This document contains no calculations or measurements, only machine-learned estimates of what each named method would give. Some random noise has been added.

Modelling a defect pair of substitutional Sb on the O site and substitutional F on the O site (Sb_O–F_O) in zircon (ZrSiO4) with ML-hybrid DFT (HSE06), one finds that the binding energy (positive if they attract) (between neutral defects) is 3.2 eV.
For an interface between HfGe (FeB type) and Si(110) containing interstitial iron (remark: an idealized interface), ML-DFT (r2SCAN) gives the dopant segregation energy as about -3.0 eV.
System: an extra ruthenium atom between lattice sites at the interface of Si(001) with an overlayer of PdGa<sub>5</sub> (remark: an idealized interface); functional: ML-DFT (r2SCAN); dopant segregation energy (positive if the dopant prefers the semiconductor interior to every interface site): -1.7 eV.
The binding energy (positive if they attract) (between neutral defects) that ML-hybrid DFT (HSE06) assigns to a defect pair of a Si vacancy and Si-site Ca (V$_{Si}$–Ca$_{Si}$) in alpha-quartz SiO$_{2}$ (#154) is 3.0 eV.
Going by ML-hybrid DFT (HSE06), the pair binding energy (neutral defects, isolated defects minus complex) for interstitial C next to interstitial vanadium in ceria (CeO2) (Fm-3m) should be 2.1 eV.
If ML-r²SCAN+rVV10 is used for the Co(0001)/VB(111) (CrB structure) stack with 14.3 atoms/nm² of nitrogen between the layers (remark: this method has passed no lab check, and failed one on pairs that react), the resulting relaxed work of separation is 2.61 J/m².
This section concerns the gallium-on-Si substitution at the buried interface of NbS-covered Si(001) (remark: an idealized interface), whose energy of segregation (dopant at the optimal interface site minus dopant in the semiconductor) in ML-DFT (r2SCAN) is about -2.0 eV.
Applied to an overlayer of Au(111) on SrMoO<sub>4</sub>(001) (scheelite structure) with 12.9 atoms/nm² of boron at the buried interface (remark: this method failed a lab check: a work of adhesion's change between two substrates), ML-r²SCAN+rVV10 gives the relaxed film-substrate work of separation as 0.9 J/m².
The entry for interstitial Ag next to interstitial C in ceria (CeO2) (Fm-3m) records the ML-hybrid DFT (HSE06) binding energy (positive if they attract) (between neutral defects) as 2.1 eV.
According to ML-hybrid DFT (HSE06), the E_b for neutral pair from neutral constituents (energy released on pairing) for the Ag–Mn complex (Ag(Ge)–Mn(Si)) in zinc-blende Si0.5Ge0.5 (F-43m, ordered alloy) equals 0.8 eV.
The entry for Ru on Ge's site next to interstitial Au in diamond-cubic Ge (Fd-3m) records the ML-hybrid DFT (HSE06) binding energy (positive if they attract) (between neutral defects) as 1.2 eV.
For Sn replacing Si neighboring Co at an interstitial site in zinc blende Si₀.₅Ge₀.₅ (atomically ordered alloy), ML-hybrid DFT (HSE06) gives the association energy (positive means attraction) for neutral defects as about 0.2 eV.
Within ML-DFT (r2SCAN), the relaxed interfacial work of separation for the Au(111)/LiTaO<sub>3</sub>(10-10) (lithium niobate structure) junction incorporating 12.1 atoms of sulfur per square nanometre (remark: not checked against measurements) comes to about 0.1 J/m².
What does ML-hybrid DFT (HSE06) give for the binding energy (positive if they attract) (between neutral defects) of the (As(Zn) + P(O)) complex in wurtzite OZn? about 2.5 eV.
For a system consisting of In(101) bonded to TaN-terminated Ta<sub>2</sub>N(-12-11) (ε-Fe2N structure) with 0.73 ML of boron in between (remark: not checked against measurements), the ML-DFT (r2SCAN) work of adhesion (energy per area to part the interface into relaxed surfaces, leaving the impurity where the energy is lower) is about 1.6 J/m².
